1. cubic CaF2(111) grown on hexagonal Ru(10-11), lattice match 3: ML-r²SCAN+rVV10 (remark: this method failed a lab check) work of separation 0.79 J/m²
2. I-4 BPO4(100) on I4/mmm Ba2HfS4(001): ML-r²SCAN+rVV10 (remark: this method failed a lab check) work of separation 0.48 J/m²